a-Hf2Ta2O9/single-layer MoS2 stack
functional: ML-r2SCAN with hybrid band edges
remark: a learned potential made the glass; this method failed a lab check
conduction-band offset (insulator minus the semiconductor): 1.59 eV

GaP(001) covered by Sc3RuC4
functional: ML-r2SCAN
interface energy E_int: -0.34 J/m²

rhombohedral TlTmS2 [R-3m, rhombohedral]
functional: ML-r2SCAN and r2SCAN+rVV10
εs: 22.0

F-terminated diamond(111) covered by Nb3Os
functional: ML-r2SCAN
interface energy E_int: -2.98 J/m²

Pb(110) contact to single-layer ZrNCl
functional: ML-r2SCAN+rVV10 with HSE06 band edges
remark: this method failed a lab check
n-type SBH: 0.13 eV

orthorhombic RuO3 [Cmcm, orthorhombic]
functional: ML-r2SCAN
predicted bandgap energy: 0.00 eV

orthorhombic HfSn3O5 [Pcca, orthorhombic], neutral vacant O site, O-rich limit
functional: ML-r2SCAN
defect formation enthalpy ΔHf: 4.63 eV

InAlP2(001) covered by NbAl3
functional: ML-r2SCAN
interface energy E_int: 1.02 J/m²